Surrogate-model predictions for materials that may not exist (not calculations):

When Mg2BeWN4 (space group I-4) is calculated with ML-DD-r2SCANH with spin-orbit coupling, the difference between the lowest direct and fundamental band gaps (E_dir − E_g) in DD-r2SCANH is 0.257 eV. We ran ML-r2SCAN on Ir5Au intermetallic (space group Cmmm, orthorhombic) and found that its N(E_F) with SOC is 1.00 per eV per atom. When NbP(103) on BiOCl(001) is calculated with ML-r2SCAN+rVV10 with HSE06 band edges (remark: this method failed a lab check), the hole Schottky barrier is 3.31 eV. We ran ML-r2SCAN on ThGa2Sn2 intermetallic (space group P4/nmm, tetragonal) and found that its optical dielectric constant (imaginary part, 633 nm) is 30.2. When BaLa2Al (space group R3m) is calculated with ML-r2SCAN, the Im ε_inter at ħω = 0.5 eV is 53. When CrFePd2Al2 intermetallic (space group Pmma, orthorhombic) is calculated with ML-r2SCAN, the spin polarization at E_F is 2 %. When an YB2 contact on InGaAs2(110) is calculated with ML-r2SCAN with HSE06 band edges (remark: this method failed a lab check), the hole Schottky barrier is 0.60 eV. When BaAgZnF7 (space group P21/c) is calculated with ML-r2SCAN, the m_e* (DOS) is 16.8 m0.